Properties predicted by machine learning for possibly hypothetical materials:

Al5Bi2Rh5Se8 (C2/m, monoclinic); ML-r²SCAN+rVV10; DOS at the Fermi level: 0.230 per eV per atom
Zn3MnSe4 (P3m1, trigonal); ML-HSE06 hybrid DFT; energetic preference for ferromagnetism over the lowest-lying alternative ordering: -51 meV per magnetic atom
IrPt2Al3 (Pbca, orthorhombic); ML-r2SCAN meta-GGA; reflectance (λ = 550 nm): 48.0 %
Cu3(TaO4)2 (P-1, triclinic), at T = 300 K; ML-r2SCAN meta-GGA; phonon thermal diffusivity Dph: 2.27 mm²/s